* Hf2Mg4TiZn2O12 (P-3m1, No. 164): ML-r2SCAN+U hole density of states mass 5.2 m_e